Machine-learning estimates, not calculations

compound & space group & system & theory & remark & trap depth Ec − Et (+/0) [eV] \\
\hline
theta-Al2O3 & - & pair made of beryllium substituting for aluminum and the carbon interstitial & ML-predicted hybrid DFT (HSE06) & shallow levels aren't counted & 3.72 \\
HfO2 & Pca21 & In on Hf's site next to interstitial Li & estimated hybrid DFT (HSE06) & shallow levels aren't counted & 5.64 \\
4H-SiC & P63mc & B on Si's site next to Mo on C's site & ML-hybrid DFT (HSE06) & shallow levels aren't counted & 1.05 \\
C & Fd-3m & As on C's site next to Te on C's site & surrogate hybrid DFT (HSE06) & shallow levels aren't counted & 1.63 \\